# Estimates from a network trained on simulations for known or invented materials (not first-principles results)

Formula & Functional & Remark & Threshold voltage shift ΔV$_{th}$ [V] \\
\hline
amorphous SiO2/HfO2 with an oxide layer of 75% Pa and 25% U & ML-r2SCAN meta-GGA & a learned potential made the glass; this method failed a lab check; the HfO2 is largely crystalline & -0.249 \\